ML-r²SCAN gives the (100) surface of Fe3Co2Ir3 (Pmm2) a surface energy of 2.35 J/m². ML-r²SCAN predicts that tetragonal ordered Zr0.2Ti0.8N (I4/m) has a phonon-limited resistivity at 300 K of 22.9 μΩ cm. ML-r²SCAN+rVV10 gives bilayer RhSeCl (remark: this method failed a lab check) a work of separation of 0.276 J/m². ML-r²SCAN with HSE06's shift predicts that amorphous Sb49Te28S16Se7 (remark: a learned potential made the glass; this method failed a lab check) has a predicted Tauc gap of 0.67 eV. ML-r²SCAN+rVV10 gives the PdBi2/ML MoTe2 contact a unrelaxed work of separation of 0.35 J/m². ML-r²SCAN predicts that the (1 0 1) facet of tetragonal Y2HfAlN (P4/mmm) has an adsorption energy of O by r2SCAN of -3.59 eV. ML-HSE06 predicts that the point defect Fe_Li in tetragonal Li2GeN2 (I4/mmm) (remark: further charges may be stable) has a transition level above valence band (0/-1) of 3.57 eV. ML-r²SCAN gives tetragonal Sc6HfTa2C6N3 (I4/mmm) a predicted band gap of 0.00 eV.